Approximate values from a learned model (not calculations).

ML-r2SCAN+rVV10 predicts that (ZrO$_2$)$_{0.837}$(La$_2$O$_3$)$_{0.163}$ glass (remark: a learned potential made the glass) has a formation energy per atom (E$_{form}$) of -3.7 eV per atom.
ML-r2SCAN+rVV10 predicts that amorphous Mo73La27 oxide (remark: a learned potential made the glass) has a formation energy per atom (E$_{form}$) of -2.7 eV per atom.
ML-r2SCAN+rVV10 predicts that amorphous Zr67La26Hf7 oxide (remark: a learned potential made the glass) has a formation energy per atom (E$_{form}$) of -3.7 eV per atom.
ML-r2SCAN+rVV10 predicts that Ta$_{0.75}$Sr$_{0.25}$O$_{0.438}$N$_{1.125}$ glass (remark: a learned potential made the glass) has a formation energy per atom (E$_{form}$) of -1.8 eV per atom.
ML-r2SCAN+rVV10 gives Al$_{57}$C$_{21}$N$_{11}$H$_{11}$ glass (2.523 g/cm3) (remark: a learned potential made the glass) a formation energy per atom (E$_{form}$) of -0.2 eV per atom.
ML-r2SCAN+rVV10 predicts that B$_{12}$Te$_{34}$Se$_{54}$ glass (remark: a learned potential made the glass) has a formation energy per atom (E$_{form}$) of -0.1 eV per atom.
ML-r2SCAN+rVV10 predicts that Ag$_{55}$Te$_{45}$ glass (remark: a learned potential made the glass) has a formation energy per atom (E$_{form}$) of 0.0 eV per atom.
ML-r2SCAN+rVV10 gives Si$_{0.83}$Al$_{0.17}$O$_{1.166}$N$_{0.5}$ glass (remark: a learned potential made the glass) a formation energy per atom (E$_{form}$) of -2.3 eV per atom.
ML-DFT (r2SCAN) predicts that amorphous Co73B11Fe6Y10 (remark: a learned potential made the glass) has a formation energy per atom (E$_{form}$) of 0.0 eV per atom.
ML-r2SCAN+rVV10 gives (Ta$_2$O$_5$)$_{0.429}$(HfO$_2$)$_{0.571}$ glass (remark: a learned potential made the glass) a formation energy per atom (E$_{form}$) of -3.3 eV per atom.
ML-r2SCAN+rVV10 gives non-crystalline Hf18.8Zr7.4Si6.4La1O66.5 (remark: a learned potential made the glass) a formation energy per atom (E$_{form}$) of -3.6 eV per atom.
ML-DFT (r2SCAN) predicts that Fe$_{52}$Co$_{16}$Al$_{16}$P$_{16}$ glass (remark: a learned potential made the glass) has a formation energy per atom (E$_{form}$) of -0.2 eV per atom.
ML-r2SCAN+rVV10 predicts that (La$_2$O$_3$)$_{0.549}$(Al$_2$O$_3$)$_{0.221}$(HfO$_2$)$_{0.142}$(SiO$_2$)$_{0.088}$ glass (remark: a learned potential made the glass) has a formation energy per atom (E$_{form}$) of -3.6 eV per atom.
ML-r2SCAN+rVV10 gives Ge$_6$As$_{60}$S$_{34}$ glass (remark: a learned potential made the glass) a formation energy per atom (E$_{form}$) of 0.0 eV per atom.
ML-r2SCAN+rVV10 gives (BaO)$_{0.78}$(La$_2$O$_3$)$_{0.183}$(Y$_2$O$_3$)$_{0.037}$ glass (remark: a learned potential made the glass) a formation energy per atom (E$_{form}$) of -3.1 eV per atom.
ML-r2SCAN+rVV10 gives As$_5$B$_{65}$H$_{30}$ glass (1.876 g/cm3) (remark: a learned potential made the glass) a formation energy per atom (E$_{form}$) of 0.1 eV per atom.
ML-r2SCAN+rVV10 predicts that amorphous Ga61Si39 oxide (remark: a learned potential made the glass) has a formation energy per atom (E$_{form}$) of -2.4 eV per atom.
ML-r2SCAN+rVV10 predicts that (HfO$_2$)$_{0.684}$(Ta$_2$O$_5$)$_{0.204}$(Ga$_2$O$_3$)$_{0.112}$ glass (remark: a learned potential made the glass) has a formation energy per atom (E$_{form}$) of -3.3 eV per atom.
ML-r2SCAN+rVV10 predicts that Zr$_{0.6}$La$_{0.4}$O$_{1.221}$N$_{0.386}$ glass (remark: a learned potential made the glass) has a formation energy per atom (E$_{form}$) of -3.2 eV per atom.
ML-r2SCAN+rVV10 gives amorphous Sc53B33P14 oxide (remark: a learned potential made the glass) a formation energy per atom (E$_{form}$) of -3.2 eV per atom.
ML-r2SCAN+rVV10 gives (SiO$_2$)$_{0.55}$(HfO$_2$)$_{0.45}$ glass (remark: a learned potential made the glass) a formation energy per atom (E$_{form}$) of -3.3 eV per atom.
ML-r2SCAN+rVV10 predicts that amorphous Zn77Al17Ge6 oxide (remark: a learned potential made the glass) has a formation energy per atom (E$_{form}$) of -1.9 eV per atom.
ML-DFT (r2SCAN) gives Co$_{61}$B$_{29}$P$_{10}$ glass (remark: a learned potential made the glass) a formation energy per atom (E$_{form}$) of -0.1 eV per atom.
ML-r2SCAN+rVV10 predicts that (Bi$_2$O$_3$)$_{0.324}$(WO$_3$)$_{0.382}$(La$_2$O$_3$)$_{0.147}$(TeO$_2$)$_{0.147}$ glass (remark: a learned potential made the glass) has a formation energy per atom (E$_{form}$) of -2.1 eV per atom.